{"compound": "BePd2Si (110) surface", "space_group": "Fm-3m", "method": "ML-RPBE", "surface energy γ [J/m^2]": 0.92}
{"compound": "Zn3CuSc2 (021) surface", "space_group": "Pmm2", "method": "ML-r2SCAN", "surface energy γ [J/m^2]": 1.42}